MnFe3Sc4O12 in P31m | ML-r²SCAN+U and HSE06 | static relative permittivity: 20.7
SrGa2GeTe6 in P1 | ML-r²SCAN and r²SCAN+rVV10 | static relative permittivity: 14.8